{"formula": "HfAu2", "sg": "P63/mmc", "xc": "ML-r2SCAN meta-GGA", "electron-phonon resistivity at 300 K [μΩ-cm]": 48}
{"formula": "rhombohedral Al2Ga15Y2", "sg": "R-3m, #166", "xc": "ML-GGA-PBEsol", "electron-phonon resistivity at 300 K [μΩ-cm]": 26}